Surrogate-model predictions

LaMg3(110) [Fm-3m]/LaAlO3(10-14) [R-3c] | ML-predicted r²SCAN+rVV10 (remark: this method failed a lab check: work of separation) | work of separation 1.8 J/m²
Ba2Nb5O9(001) [P4/mmm]/Ta2Se(001) [P4/nmm] | ML-predicted r²SCAN+rVV10 | work of separation 0.8 J/m²
Sc2C(10-10) [P-3m1]/SiGe(110) [F-43m] | ML-predicted r²SCAN+rVV10 (remark: this method failed a lab check: work of separation) | work of separation 3.2 J/m²
BaTiO3(110) [P4mm]/LaFeO3(100) [Pnma] | ML-predicted r²SCAN+rVV10 | work of separation 3 J/m²
Y3Ge5(011) [Fdd2]/SrRuO3(010) [Pnma] | ML-predicted r²SCAN+rVV10 | work of separation 3.3 J/m²
SrGa4(112) [I4/mmm]/Na3OCl(100) [Pm-3m] | ML-predicted r²SCAN+rVV10 (remark: this method failed a lab check: work of separation) | work of separation 1.2 J/m²
WB2(0001) [P6_3/mmc]/Zr2Si(101) [I4/mcm] | ML-predicted r²SCAN+rVV10 | work of separation 4.2 J/m²
ZrMo2(110) [Fd-3m]/RbLaS2(0001) [R-3m] | ML-predicted r²SCAN+rVV10 (remark: this method failed a lab check: work of separation) | work of separation 0.4 J/m²
NdB6(111) [Pm-3m]/MoN(11-20) [P6_3mc] | ML-predicted r²SCAN+rVV10 | work of separation 2.8 J/m²
Mo2N(100) [I4_1/amd]/C(111) [Fd-3m] | ML-predicted r²SCAN+rVV10 (remark: this method failed a lab check: work of separation) | work of separation 5.2 J/m²
CoSi2(111) [Fm-3m]/BP(111)B [F-43m] | ML-predicted r²SCAN+rVV10 (remark: this method failed a lab check: work of separation) | work of separation 2.3 J/m²
PbF2(110) with a Ti(0001) overlayer | ML-predicted r²SCAN+rVV10 (remark: this method failed a lab check: a work of adhesion's change between two substrates) | work of separation 2.8 J/m²
TmMg(110) [Pm-3m]/Zr2Se(100) [Pnnm] | ML-predicted r²SCAN+rVV10 | work of separation 2 J/m²
V3Sb(110) [Pm-3n]/GeO2(01-11) [P3_121] | ML-predicted r²SCAN+rVV10 (remark: this method failed a lab check: work of separation) | work of separation 3.8 J/m²
TaAs2(20-1) [C2/m]/Hf2Si(001) [I4/mcm] | ML-predicted r²SCAN+rVV10 | work of separation 3.7 J/m²
Im-3m Nb(100) on Pnma NiSi(011) | ML-predicted r²SCAN+rVV10 | work of separation 4.3 J/m²